{"compound": "V2Pd3Se8", "space_group": "No. 55", "method": "ML-r2SCAN meta-GGA", "predicted direct gap Eg^dir [eV]": 0.59}